Machine-learning estimates for known or invented materials (not first-principles results)

We ran ML-r2SCAN on ScZn14Ge2Ir4 in I4/mmm and found that its optical dielectric constant (real part, 633 nm) is -2.0.
When Sc3Pd2Zn2Si4 in Immm is calculated with ML-r2SCAN, the optical dielectric constant (real part, 633 nm) is 6.4.